Properties predicted by machine learning for possibly hypothetical materials (not simulated directly)

Crystal & Functional & Remark & Result \\
\hline
P4mm PbTiO3(100) on Fd-3m YIr2(111), fit 3 & ML-r2SCAN+rVV10 & this method failed a lab check & work of separation 3.01 J/m² \\
CdTe/Zn0.25Cd0.75Se0.875Te0.125 on CdSe0.6875Te0.3125(001) & ML-HSE06 with spin–orbit coupling & this method failed a lab check & conduction band lineup (Zn$_{0.25}$Cd$_{0.75}$Se$_{0.875}$Te$_{0.125}$ measured from CdTe) -0.56 eV \\